Surrogate-model predictions

titanium hydride (101) on a platinum(100) substrate was studied in ML-r2SCAN+rVV10, where its interface separation energy equals 4.35 J/m2.
Within ML-r2SCAN+rVV10, P63/mmc Be(0001) on Pm-3m Pd3Sn(110) is found to have an interface separation energy of 3.58 J/m2.
Within ML-r2SCAN+rVV10, NdCd(110) on a Pd₂B(101) substrate is found to have an interface separation energy of 2.91 J/m2.
Ba₅Ta₄O₁₅(0001) on an iron diarsenide (001) substrate was studied in ML-r2SCAN+rVV10, where its interface separation energy equals 0.96 J/m2.